A fitted model's guesses for real and hypothetical materials

[ML-r²SCAN with HSE06 band edges] KCaF3 (space group Pm-3m), K on Ca's site (remark: further charges may be stable): (-/0) CTL above the VBM = 2.49 eV
[ML-r²SCAN+rVV10 with HSE06 band edges] InSbS (space group C2/m), N-on-S substitution (remark: further charges may be stable): (-/0) CTL above the VBM = 0.22 eV
[ML-r²SCAN with HSE06 band edges] InGaSb2 (space group P-4m2), vacancy on the Sb sublattice (remark: further charges may be stable): (-/0) CTL above the VBM = 0.28 eV
[ML-r²SCAN with HSE06 band edges] Ba2ScTaO6 (space group Fm-3m), N-on-O substitution (remark: further charges may be stable): (-/0) CTL above the VBM = 1.79 eV
[ML-DD-RSH-CAM] Be6Si4CO12 (space group I-43m), vacancy on the O sublattice (remark: further charges may be stable): (-/0) CTL above the VBM = 8.36 eV
[ML-hybrid DFT (HSE06)] Ca2HfO4 (space group Pbam), Ta-on-Hf substitution (remark: further charges may be stable): (-/0) CTL above the VBM = 5.36 eV
[ML-r²SCAN with HSE06 band edges] Ge3P4 (space group P-43m), Cu-on-P substitution (remark: further charges may be stable): (-/0) CTL above the VBM = 0.42 eV
[ML-r²SCAN+rVV10 with HSE06 band edges] Cd2SeS (space group P-4m2), Li-on-Cd substitution (remark: further charges may be stable): (-/0) CTL above the VBM = 0.15 eV
[ML-hybrid DFT (HSE06)] Ag2SnSe3 (space group P2_1/c), vacancy on the Ag sublattice (remark: further charges may be stable): (-/0) CTL above the VBM = 0.07 eV
[ML-DD-RSH-CAM] InGa7N8 (space group Cm), Ni-on-In substitution (remark: further charges may be stable): (-/0) CTL above the VBM = 1.91 eV
[ML-hybrid DFT (HSE06)] Bi8NiGe7Se20 (space group P3m1), vacancy on the Ge sublattice (remark: further charges may be stable): (-/0) CTL above the VBM = 0.06 eV
[ML-DD-RSH-CAM] InTbN2 (space group Pmc2_1), Co-on-In substitution (remark: further charges may be stable; 4f levels left out): (-/0) CTL above the VBM = 1.27 eV
[ML-hybrid DFT (HSE06)] HfV(PO4)3 (space group R3c), F-on-O substitution (remark: further charges may be stable): (-/0) CTL above the VBM = 2.99 eV
[ML-hybrid DFT (HSE06)] Ca4SiN4 (space group P2_1/c), Li-on-Ca substitution (remark: further charges may be stable): (-/0) CTL above the VBM = 0.58 eV
[ML-hybrid DFT (HSE06)] Ba(N3)2 (space group P2_1/m), interstitial H atom (remark: further charges may be stable): (-/0) CTL above the VBM = 3.04 eV
[ML-hybrid DFT (HSE06)] Mg2SnSiP4 (space group I-4), Ge-on-P substitution (remark: further charges may be stable): (-/0) CTL above the VBM = 1.12 eV
[ML-r²SCAN with HSE06 band edges] titanite (CaTiSiO5) (space group C2/c), Cu-on-Ti substitution (remark: further charges may be stable): (-/0) CTL above the VBM = 1.99 eV
[ML-r²SCAN+rVV10 with HSE06 band edges] TeSeO6 (space group P21/m), F on Te's site (remark: further charges may be stable): (-/0) CTL above the VBM = 1.94 eV
[ML-DD-RSH-CAM] HfW2O8 (space group P2_13), Sb-on-W substitution (remark: further charges may be stable): (-/0) CTL above the VBM = 3.20 eV
[ML-hybrid DFT (HSE06)] Bi2TeO6 (space group P2_1/c), O interstitial (remark: further charges may be stable): (-/0) CTL above the VBM = 2.50 eV
[ML-r²SCAN with HSE06 band edges] GeSi (space group F-43m), Sb-on-Ge substitution (remark: further charges may be stable): (-/0) CTL above the VBM = 1.32 eV
[ML-r²SCAN with HSE06 band edges] TiAs2O7 (space group C2/c), Ho on Ti's site (remark: further charges may be stable; 4f levels left out): (-/0) CTL above the VBM = 1.17 eV
[ML-DFT (r2SCAN)] Y2O3 (space group C2/m), vacancy on the O sublattice (remark: further charges may be stable): (-/0) CTL above the VBM = 5.12 eV
[ML-hybrid DFT (HSE06)] P2Te2O9 (space group Cc), Mn-on-Te substitution (remark: further charges may be stable): (-/0) CTL above the VBM = 1.33 eV
[ML-r²SCAN with HSE06 band edges] Ba4MgSi2N6 (space group Fddd), Ga-on-N substitution (remark: further charges may be stable): (-/0) CTL above the VBM = 1.78 eV
[ML-r²SCAN with HSE06 band edges] Ga3AlP4 (space group I-42m), C-on-P substitution (remark: further charges may be stable): (-/0) CTL above the VBM = 0.04 eV
[ML-hybrid DFT (HSE06)] La3AlO6 (space group Cmc2_1), N-on-O substitution (remark: further charges may be stable): (-/0) CTL above the VBM = 2.37 eV
[ML-hybrid DFT (HSE06)] MgZrN2 (space group I4_1/amd), Ga-on-Zr substitution (remark: further charges may be stable): (-/0) CTL above the VBM = 0.00 eV
[ML-r²SCAN+rVV10 with HSE06 band edges] As2SeS2 (space group P2_1/c), N-on-Se substitution (remark: further charges may be stable): (-/0) CTL above the VBM = 0.61 eV
[ML-DD-RSH-CAM] BaZrO3 (space group Pm-3m), Al-on-Zr substitution (remark: further charges may be stable): (-/0) CTL above the VBM = 1.69 eV
[ML-r²SCAN with HSE06 band edges] NiGaF5 (space group C222_1), vacancy on the F sublattice (remark: further charges may be stable): (-/0) CTL above the VBM = 4.84 eV
[ML-DD-RSH-CAM] GeSiS3 (space group P2_1/c), Tb-on-Ge substitution (remark: further charges may be stable; 4f levels left out): (-/0) CTL above the VBM = 2.80 eV